| formula | space group | system | method | remark | result |
|---|---|---|---|---|---|
| BaLaAgIn | I-43m, no. 217 | - | ML-r2SCAN meta-GGA | - | bulk modulus K 36.4 GPa |
| Sb12O15N2 | R32, no. 155 | - | ML-r2SCAN, quasi-harmonic to first order | - | r²SCAN orientation-averaged coefficient of linear thermal expansion at 300 K 11.3 ×10⁻⁶ K⁻¹ |
| RuAsF6 | C2/c, no. 15 | - | ML-HSE06 hybrid DFT | - | estimated E_g 2.70 eV |
| Zn(0001)/Na2O(111) (antifluorite type) | - | - | ML-r2SCAN+rVV10 with HSE06 band edges | - | Φ_Bn 1.70 eV |
| NbPdRe2(210) | Fm-3m, no. 225 | - | ML-r2SCAN meta-GGA | - | workfunction 4.38 eV |
| Al3Sc(111)/In2O3(0001) (corundum structure) | - | - | ML-r2SCAN+rVV10 with HSE06 band edges | - | Φ_Bn -0.72 eV |
| HgCrSeO6 | C2 | (10-1) surface, from the bulk band edges | ML-r2SCAN meta-GGA | - | ionization energy 6.72 eV |
| Ra2YTaO6 | I4/m, no. 87 | - | ML-r2SCAN meta-GGA | - | isotope-pure κ_ph at T = 300 K, averaged over directions (BTE, r2SCAN) 2.49 W/m-K |
| crystalline Ni3Fe/amorphous HfO2 | - | - | ML-r2SCAN meta-GGA | a learned potential made the glass; this method failed a lab check | eWF 4.54 eV |
| MgS/In0.5Al0.1875Ga0.3125As on InP(001) | - | - | ML-HSE06+SOC | this method failed a lab check | ΔE_c (second layer relative to the first layer) -0.95 eV |
| Sc4Co7As6(111) | Im-3m, no. 229 | - | ML-r2SCAN meta-GGA | - | γ_surf 1.46 J/m^2 |
| LiY3Ag2Ge2S10 | P21/c, no. 14 | - | ML-r2SCAN+rVV10 | without LO-TO splitting | ω_max(Γ) 435 cm⁻¹ |
| LiBa5Nb4O15(01-12) | R-3m, no. 166 | - | ML-r2SCAN meta-GGA | - | γ_surf 0.95 J/m^2 |
| In0.375Al0.625As0.3125Sb0.6875/GaSb heterojunction, (110) orientation, at the in-plane lattice constant of InAs | - | - | ML-HSE06+SOC | this method failed a lab check | ΔE_v (first layer relative to the second layer) -0.39 eV |
| CaCdSnO4 | Imma | Sn migration by the interstitial mechanism, charge: 2, path: the easiest | ML-r2SCAN on a learned potential's paths | - | diffusion barrier 0.57 eV |
| CsMgH3 | Pnma, no. 62 | antisite Cs on the Mg sublattice (Cs_{Mg}), at the defect's most favorable μ limit | ML-r2SCAN+rVV10 with HSE06 band edges | further charges may be stable | formation energy ΔE_f with the Fermi level at the center of the bandgap 3.42 eV |
| RbTaV2O8 | P2/c, no. 13 | - | ML-HSE06 hybrid DFT | - | estimated E_g 4.13 eV |
| Y7Ga3O18 | R3, no. 146 | interstitial Y (Y_{i}), at the defect's most favorable μ limit | ML-r2SCAN with HSE06 band edges | further charges may be stable | formation energy ΔE_f with the Fermi level at the center of the bandgap 4.20 eV |
| glassy Bi13Sb15S72 | - | - | ML-r2SCAN+rVV10 | a learned potential made the glass | dens. 3.77 g/cc |
| Co3Ge | Pm-3m, no. 221 | - | ML-r2SCAN meta-GGA | - | mean linear CTE at 300 K 14.1 ×10⁻⁶ K⁻¹ |
| Sr9Y2Mg9Zn3P16 | P21/m | - | ML-HSE06 hybrid DFT | - | estimated E_g 1.37 eV |
| C7H8Br3N | P21/c, no. 14 | - | ML-r2SCAN+rVV10 | - | bulk modulus K 11.8 GPa |
| MgGaIO6 | P321, no. 150 | - | ML-HSE06 hybrid DFT | without LO-TO splitting | ω_max(Γ) 795 cm⁻¹ |
| GaP | F-43m, no. 216 | substitutional C impurity at the P site (C_{P}) | ML-r2SCAN with HSE06 band edges | further charges may be stable | ε(0/-) − E_v 0.04 eV |